These calculated values have been blurred a little, so none is exact

Compound	System	Theory	Remark	Binding energy (Fermi level at the host's own trapped hole's level) [eV]
monoclinic HfO2	Al on Hf's site next to Nb on Hf's site	approximate HSE06	the host may rearrange around Al_Hf(+1)	-0.51